Estimates for ideal, clean interfaces

Formula; Method; Remark; Work per unit area to separate the interface into two free surfaces [J m⁻²]
tetragonal NbPd3 (001) deposited on cubic BaSnO3 (100); ML-predicted r2SCAN+rVV10; this method failed a lab check: work of separation; 2.76
hexagonal Zr (0001) deposited on trigonal SrZn2P2 (0001); ML-predicted r2SCAN+rVV10; this method failed a lab check: work of separation; 2.31